These calculated values have been blurred a little, so none is exact

{"formula": "baddeleyite-type HfO2", "case": "silicon replacing a hafnium atom paired with titanium in place of one hafnium atom", "xc": "approximate HSE06", "transition level above valence band (0/-1) [eV]": 3.96}